## Ca10TiCo12Cu2O29 (Aea2)
ML-r²SCAN results
estimated band gap: 0.06 eV

## LiSi3H5S2O2 (P21/c)
ML-r2SCAN+rVV10 results
estimated band gap: 4.74 eV

## SrPdAl9 (P63/mmc)
ML-r²SCAN results
estimated band gap: 0.00 eV

## KPbMnBr5 (C2/c)
ML-r2SCAN+U+rVV10 results
estimated band gap: 3.63 eV